# Predictions of a model fitted to DFT for materials that may not exist (not calculations)

ML-r2SCAN+rVV10 run on B4Sb3As (space group #215), paired As-on-Sb and Sb-on-As antisites, charge: 0 finished: site-exchange energy for two neighboring atoms = -0.26 eV
ML-r²SCAN run on Sc2Ta2AsC (space group I-4c2), Ta and C on each other's sites, charge: 0 finished: site-exchange energy for two neighboring atoms = 5.27 eV
ML-r²SCAN run on La2SnSe3S (space group #10), paired Sn-on-La and La-on-Sn antisites, charge: 0 finished: site-exchange energy for two neighboring atoms = 0.90 eV
ML-r²SCAN run on Mg7Fe2O9 (space group #225), paired Fe-on-Mg and Mg-on-Fe antisites, charge: 0 finished: site-exchange energy for two neighboring atoms = 0.50 eV
ML-r²SCAN run on Heusler Fe2TiAl, paired Al-on-Ti and Ti-on-Al antisites, charge: 0 finished: site-exchange energy for two neighboring atoms = 0.28 eV
ML-r²SCAN run on Y3CuSe2 (space group #12), paired Y-on-Cu and Cu-on-Y antisites, charge: 0 finished: site-exchange energy for two neighboring atoms = 3.94 eV
ML-r2SCAN+rVV10 run on Ga(SeH)Se (space group #33), paired Se-on-Ga and Ga-on-Se antisites, charge: 0 finished: site-exchange energy for two neighboring atoms = 3.35 eV
ML-r²SCAN run on Sr2CaAl6O12 (space group #148), paired Sr-on-Ca and Ca-on-Sr antisites, charge: 0 finished: site-exchange energy for two neighboring atoms = 0.58 eV